# Machine-learning estimates

ML-r2SCAN with hybrid band edges predicts that a-In0.7Sm0.3O1.5 deposited on gallium nitride (remark: a learned potential made the glass; this method failed a lab check; 4f levels left out) has an electron injection barrier of -1.02 eV.
ML-r2SCAN with hybrid band edges predicts that a-Y0.6Mg0.4O0.79N0.34 deposited on 4H-SiC (remark: a learned potential made the glass; this method failed a lab check) has an electron injection barrier of -0.42 eV.
ML-r2SCAN with hybrid band edges predicts that a-Be0.6La0.4O1.2 deposited on silicon (remark: a learned potential made the glass; this method failed a lab check) has an electron injection barrier of 2.20 eV.
ML-r2SCAN with hybrid band edges gives amorphous Tm1O0.91N0.39 on GaAs (remark: a learned potential made the glass; this method failed a lab check; 4f levels left out) an electron injection barrier of 1.33 eV.
ML-r2SCAN with hybrid band edges gives a-TbYO3 deposited on 4H-SiC (remark: a learned potential made the glass; this method failed a lab check; 4f levels left out) an electron injection barrier of -0.19 eV.
ML-r2SCAN with hybrid band edges predicts that a-Ba0.6Y0.4O1.2 deposited on InGaAs2 (remark: a learned potential made the glass; this method failed a lab check) has an electron injection barrier of 2.09 eV.
ML-r2SCAN with hybrid band edges gives a-TaO1.82N0.45 deposited on gallium arsenide (remark: a learned potential made the glass; this method failed a lab check) an electron injection barrier of 0.81 eV.
ML-r2SCAN with hybrid band edges predicts that a-B0.6Sn0.4O1.46N0.16 deposited on indium phosphide (remark: a learned potential made the glass; this method failed a lab check) has an electron injection barrier of 1.60 eV.
ML-r2SCAN with hybrid band edges predicts that a-ScO1.09N0.27 deposited on SiGe3 (remark: a learned potential made the glass; this method failed a lab check) has an electron injection barrier of 1.87 eV.
ML-r2SCAN with hybrid band edges predicts that a-Mg0.6La0.4O1.2 deposited on indium arsenide (remark: a learned potential made the glass; this method failed a lab check) has an electron injection barrier of 3.21 eV.
ML-r2SCAN with hybrid band edges predicts that a-Lu0.6Sr0.4O1.9 deposited on silicon (remark: a learned potential made the glass; this method failed a lab check) has an electron injection barrier of 1.57 eV.
ML-r2SCAN with hybrid band edges predicts that a-Si0.8Nb0.2O1.28N0.55 deposited on gallium nitride (remark: a learned potential made the glass; this method failed a lab check) has an electron injection barrier of 1.82 eV.